# Predictions of a model fitted to DFT (not calculations)

With ML-r2SCAN+rVV10, quasi-harmonic to first order, we obtain for ZnGa2SnAs4 (I-42m, No. 121) an αV/3 at 300 K (r2SCAN) of 6.4 ×10⁻⁶ K⁻¹. Calculations on Heusler Ru2VGa with ML-r²SCAN yield an intrinsic resistivity at 300 K of 24.8 micro-ohm cm. With ML-r²SCAN, we obtain for YGa on a-Al2O3 (remark: a learned potential made the glass; this method failed a lab check) an effective work function of 3.42 eV. With ML-r²SCAN, we obtain for amorphous SiO2/HfO2 with an oxide layer of 75% Li and 25% Sn (remark: a learned potential made the glass; this method failed a lab check; the HfO2 is largely crystalline) a ΔVth of -0.705 V. With ML-r2SCAN+rVV10 with HSE06 band edges, we obtain for the cubic barium sulfide (100)/rhombohedral alumina(0001) interface a valence band step from Al2O3 to BaS of 2.31 eV. Calculations on F at the O position (F(O)) in GdAc3O6 (Ibam, No. 72) (growth conditions giving the lowest defect formation energy) with ML-r2SCAN with HSE06 band edges (remark: further charges may be stable) yield a defect formation energy with EF halfway between the VBM and CBM of -1.37 eV. With ML-r²SCAN, we obtain for Ca5Po3 (R-3m, No. 166) an enthalpy of formation of -1.11 eV atom⁻¹. With ML-r²SCAN, we obtain for CaMg(TeO3)2 (Fmmm, No. 69) a high-frequency dielectric constant ε∞ (r2SCAN) of 3.59. With ML-r²SCAN, we obtain for S at infinite dilution in Mn (I-43m, No. 217) a dissolution energy from the elemental solute of -0.59 eV. Calculations on hexagonal LaGa2(10-12) on fcc copper(100) with ML-r2SCAN+rVV10 (remark: this method failed a lab check) yield a work per unit area to separate the interface into two free surfaces of 2.46 J m-2. With ML-r²SCAN, we obtain for NaPr2(SO4)2F3 (C2/c, No. 15) (at T = 300 K) a lattice thermal conductivity κl in the absence of isotopic disorder of 1.69 W/m-K. Calculations on Pd2B (Pnnm) with ML-r2SCAN, quasi-harmonic to first order yield an αV/3 at 300 K (r2SCAN) of 9.4 ×10⁻⁶ K⁻¹. Calculations on the InAs1−xPx (x = 0.1875)–Cd0.3125Mg0.6875Se0.625Te0.375 heterointerface, pseudomorphic on In0.375Al0.625As(001) with ML-HSE06 + spin-orbit coupling (remark: this method failed a lab check) yield a valence band step from Cd0.3125Mg0.6875Se0.625Te0.375 to InAs0.8125P0.1875 of 0.69 eV. With ML-HSE06, we obtain for ordered BeSn0.5Si0.5As2 (110) (I-4, No. 82) (from the bulk band edges) a VBM depth below vacuum of 5.35 eV. With ML-r²SCAN, we obtain for Mg8Cu2Ag (C2/m, No. 12) a G of 26.6 GPa. Calculations on Li2BeAl2(CN2)5 (C222) with ML-r²SCAN yield a high-frequency dielectric constant ε∞ (r2SCAN) of 2.93. Calculations on cubic aluminum arsenide (100) on sulvanite-type copper tantalum telluride (100) with ML-r2SCAN+rVV10 (remark: this method failed a lab check) yield a work per unit area to separate the interface into two free surfaces of 0.95 J m-2. With ML-r2SCAN with HSE06 band edges, we obtain for a missing As atom (v(As)) in ordered BeGeAs0.5P1.5 (C2, No. 5) (growth conditions giving the lowest defect formation energy) (remark: further charges may be stable) a defect formation energy with EF halfway between the VBM and CBM of 2.01 eV. With an ML model of a dielectric-dependent hybrid + spin-orbit coupling, we obtain for the KTaxSb1−xO3 (x = 0.25)–potassium tantalate heterointerface, pseudomorphic on SrTiO3(001) (remark: this method failed a lab check) a conduction band step from KTa0.25Sb0.75O3 to KTaO3 of 0.65 eV. Calculations on RbUO3Cl (P21/m, No. 11) with ML-r²SCAN yield an electron effective mass m* of 22.5 m₀. With ML-r²SCAN, we obtain for ordered Ba0.5Ca0.5Zn5 (Pmmm, No. 47) an enthalpy of formation of -0.20 eV atom⁻¹. With ML-r²SCAN, we obtain for Bi2Sn3Se6 (Pnma) a hole eff. mass of 0.64 m₀. With ML-r²SCAN, we obtain for VPdAu (101) (I4mm, No. 107) a surface energy γ of 1.74 J m-2. Calculations on Sc2Zr3S4 (10-10) (P-3m1, No. 164) with ML-r²SCAN yield a surface energy γ of 1.34 J m-2. With ML-r2SCAN+rVV10, quasi-harmonic to first order, we obtain for Ag6SeS2 (C2/m, No. 12) an αV/3 at 300 K (r2SCAN) of 18.0 ×10⁻⁶ K⁻¹. With ML-r²SCAN, we obtain for glassy Zn30.4Ge10.4Si2.6O56.5 (remark: a learned potential made the glass) a static relative permittivity of 10.9. With ML-r2SCAN with HSE06 band edges, we obtain for a Te-on-Cd antisite (Te(Cd)) in Cd4BeTe5 (I-4, No. 82) (remark: further charges may be stable) a (0/1+) defect level above the top of the valence band of 0.43 eV. With ML-r2SCAN+rVV10 with HSE06 band edges, we obtain for F at the Te position (F(Te)) in Mg3Te2Se (Cc, No. 9) (remark: further charges may be stable) a (0/1+) defect level above the top of the valence band of 2.41 eV. With ML-r²SCAN, we obtain for ScAlGaN3 (P213, No. 198) a static relative permittivity of 12.0. Calculations on the (111) surface of SrBeScBO5 (Cm) (from the bulk band edges) with ML-HSE06 yield a VBM depth below vacuum of 6.62 eV. With ML-r²SCAN, we obtain for CoTa3S6 (P6322, No. 182) a direction-averaged coefficient of linear thermal expansion (CLTE) at 300 K of 9.2 ×10⁻⁶ K⁻¹. With ML-r2SCAN+rVV10, we obtain for LiUO3Cl (001) (Imma, No. 74) (from the bulk band edges) a VBM depth below vacuum of 7.96 eV.